hexagonal YGa2(10-11) on top of In2C(01-11) (P-3m1) by ML-r2SCAN+rVV10 (remark: this method failed a lab check) -> work of separation 1.51 J/m²
glassy W–Ta–Mo–B (36 at.% W, 4 at.% Ta, 4 at.% Mo and 56 at.% B) by ML-r2SCAN (remark: a learned potential made the glass) -> density 12.95 g/cm³
I4/mmm Pt2Si(101) on I4/mmm Sr4As2O(001) by ML-r2SCAN+rVV10 (remark: this method failed a lab check) -> work of separation 1.50 J/m²
Zn2Si3O8 in P21/c, no. 14 by ML-r2SCAN0 (remark: without LO-TO splitting) -> top optical phonon 1185 cm⁻¹
Y2Zn2In3Ag2Sn in Pm-3m, no. 221 by ML-r2SCAN -> plasma frequency 4.75 eV
glassy Ti0.66Pb0.34Ox by ML-r2SCAN with HSE06's shift (remark: a learned potential made the glass; this method failed a lab check) -> predicted Tauc gap 3.61 eV
HfSn/Si(001) by ML-r2SCAN with HSE06 band edges (remark: this method failed a lab check) -> electron barrier 0.29 eV
amorphous ZrO2–LuSn interface, with 4.5 O/nm² at the interface by ML-r2SCAN (remark: a learned potential made the glass; this method failed a lab check) -> effective work function 3.53 eV
amorphous As63Mg37 oxynitride with 32% N by ML-HSE06 (remark: a learned potential made the glass) -> predicted gap with tail states 3.51 eV
Ca2Ga4BiAu22 in P-1, no. 2 by ML-r2SCAN -> plasma frequency 4.00 eV
W(S) alloy at 600 K by ML-r2SCAN -> free energy of segregation to grain boundaries -2.93 eV
YNi2Zn10 in Fmmm, (130) surface by ML-r2SCAN -> work function 4.10 eV